# A fitted model's guesses for materials that may not exist (not first-principles results)

With ML-DFT (r2SCAN), we obtain for Li in Ta at 850 K a free energy of solute segregation to grain boundaries of -0.9 eV.